Values estimated by a neural network for real and hypothetical materials:

| compound | functional | remark | E_v(Gd2Ti2O7) - E_v(InPS4) [eV] |
|---|---|---|---|
| Fd-3m Gd2Ti2O7(100) on I-4 InPS4(100) | ML-r2SCAN+rVV10 with HSE06 band edges | 4f levels left out | -1.06 |